Estimates only: a machine-learned model predicted what each named method would give, and no value below is a calculation or measurement. Some random noise has been added.

The predicted E_b (positive = bound) for neutral defects for a vacancy of Ge next to Sr on Ge's site in diamond-cubic Ge (Fd-3m), using estimated HSE06, is 2.9 eV.
For the incremental binding energy (separate cluster and interstitial minus the combined complex, all neutral) for the complex formed when a single Fe interstitial joins the dopant-decorated vacancy Ga3V in diamond-cubic Ge, the estimated HSE06 value is 2.6 eV.
The binding energy of the complex for neutral pair from neutral constituents (isolated defects minus complex) for aluminum at an interstitial site complexed with substitutional copper on the silicon site in zinc-blende SiGe (ordered alloy), according to estimated HSE06, is 3.02 eV.
Estimated HSE06 stepwise interstitial binding energy for one Pd atom in an interstitial position trapped by a vacancy with one Sn on neighbouring lattice sites in diamond-cubic Ge (remark: all defects neutral): 2.4 eV.
